Surrogate-model predictions for real and hypothetical materials.

ML-r2SCAN+rVV10 run on Cu2HgSiS4 (I-42m) finished: r2SCAN-BTE orientationally averaged lattice thermal conductivity at room temperature in the isotopically pure limit = 1.54 W m-1 K-1
ML-r2SCAN meta-GGA run on W₂Rb₂O₇ (No. 14), at 300 K finished: lattice thermal conductivity without isotope scattering = 2.15 W m-1 K-1
ML-r2SCAN meta-GGA run on Gd₃NCl₆ (No. 2), at 300 K finished: lattice thermal conductivity without isotope scattering = 0.70 W m-1 K-1
ML-r2SCAN meta-GGA run on In₂Ca₃Ba₃O₉ (No. 32), at 300 K finished: lattice thermal conductivity without isotope scattering = 1.69 W m-1 K-1